Machine-learning estimates, not calculations

Compound  Space group  Case  Method  Remark  Result
4H-SiC  -  Lu in interstitial configuration [+1]  ML-predicted r2SCAN  -  migration barrier 2.2 eV
α-quartz SiO2  -  Al on Si's site next to interstitial H  estimated HSE06  shallow levels aren't counted  transition level below conduction band (0/-2) 1.37 eV
monoclinic ZrO2  -  Li interstitial beside Ta on the Zr site  ML-HSE06  -  binding energy (positive if they attract) (Fermi level at mid-gap) -0.09 eV
monoclinic HfO2  P21/c  Cr interstitial next to Y at a site normally held by Hf  surrogate HSE06  shallow levels aren't counted  transition level for +2/+1 relative to the VBM 2.39 eV